Calculated results with some random noise added

1. beta-Ga2O3 (C2/m), S replacing an O atom: approximate HSE06 transition level above valence band (+2/0) 1.56 eV
2. HfSiO4 (I41/amd), B_Si-Y_Hf pair: approximate HSE06 binding energy when E_F lies at the valence band's top 0.95 eV
3. zircon, ZrSiO4, nearest-neighbor pair of substitutional phosphorus on the silicon sublattice and fluorine in place of one oxygen atom: approximate HSE06 (remark: some electrons of F_O–P_Si(-4) may be the host's own) transition level above valence band (0/-4) 5.77 eV
4. wurtzite AlN, one Ti atom in place of a host Al atom with O substituting for N as its nearest neighbour: approximate HSE06 (remark: at or just beyond a band edge in HSE06) transition level above valence band (-1/-2) 5.95 eV
5. Hf0.5Zr0.5O2 in hafnia's polar orthorhombic form, with Hf and Zr in alternate (001) planes, Al on the Zr sublattice next to a single O vacancy: approximate HSE06 0/-1 charge-state transition energy above the VBM 4.51 eV
6. diamond cubic Si (Fd-3m), Bi in place of one Si atom paired with Sb replacing a Si atom: approximate HSE06 binding energy (positive if they attract) (Fermi level at the valence band's top) -0.37 eV
7. InGaZnO4 (P2/m), Ga on Zn's site next to Sn on In's site, an ordered alloy: approximate HSE06 reaction energy gain for Ga_Zn(+1) + Sn_In(+1) → Ga_Zn–Sn_In(+2) 0.23 eV
8. germanium, H_i interstitial next to an O interstitial: approximate HSE06 Fermi-level-dependent binding energy at mid-gap 1.15 eV